Formula, Space group, System, Functional, Remark, Result
Fm-3m AgCl(100) on R-3 CaPdF6(01-12), -, -, ML-r²SCAN+rVV10, this method failed a lab check, work of separation 0.5 J/m²
Ba5IS6, C2/m, O on S's site, ML-HSE06, further charges may be stable, transition level above valence band (0/-1) 1.8 eV
"Zr-B-W glass (23 at.% B and 17 at.% W, balance Zr)", -, -, ML-r2SCAN, a learned potential made the glass; the modulus is about 15% above a fully relaxed glass's, Young's modulus 111 GPa
Fm-3m BaTe(100) on Cmcm Ta3N5(110), -, -, ML-r²SCAN+rVV10 with HSE06 band edges, -, valence offset (film less substrate) 0.9 eV